Estimated by a model fitted to DFT

crystal & method & remark & work of separation W_sep [J/m^2] \\
\hline
cubic SrMg (111)/orthorhombic strontium zinc oxide (001) interface & ML-estimated r2SCAN+rVV10 & this method failed a lab check: work of separation & 1.48 \\
monoclinic Nb2Se (100)/cubic LuPd (110) interface & ML-estimated r2SCAN+rVV10 & - & 2.15 \\
cubic FeNi3 (111)/silica (101) [P41212] interface & ML-estimated r2SCAN+rVV10 & this method failed a lab check: work of separation & 2.01 \\
zirconium nitride (110)–strontium (111) interface & ML-estimated r2SCAN+rVV10 & this method has passed no lab check, and failed one on pairs that react & 1.94 \\
hexagonal manganese arsenide (10-10)/fcc lead (111) interface & ML-estimated r2SCAN+rVV10 & - & 0.89 \\
Si-terminated pentamolybdenum trisilicide (110)–chromium (110) interface & ML-estimated r2SCAN+rVV10 & this method has passed no lab check, and failed one on pairs that react & 3.86 \\
R-3 ZnTiO3(10-14) on Pca21 ZrO2(110) & ML-estimated r2SCAN+rVV10 & - & 1.99 \\
anti-ThCr2Si2-type Gd2BiO2 (103)/fcc rhodium (110) interface & ML-estimated r2SCAN+rVV10 & - & 2.4 \\